# Learned estimates of DFT results for known or invented materials (not simulated directly)

Compound  Symmetry  Method  Cohesive energy per atom [eV atom⁻¹]
Zr6RuSn2  P-62m, No. 189  ML-DFT-r2SCAN  5.74
La5In3O  I4/mcm  ML-DFT-r2SCAN  4.44
CsAsS2  C2/c  ML-r2SCAN+rVV10  3.29
Sc2Si2Se7  P21/c, No. 14  ML-DFT-r2SCAN  4.32
HoCo2In5  Immm, No. 71  ML-DFT-r2SCAN  3.32
Dy2Pt9Ge3  C2/c, No. 15  ML-DFT-r2SCAN  5.93
BaZrTi8Mn10  Cm, No. 8  ML-DFT-r2SCAN  3.96
Ba2KO2F2  I4/mmm, No. 139  ML-DFT-r2SCAN  4.65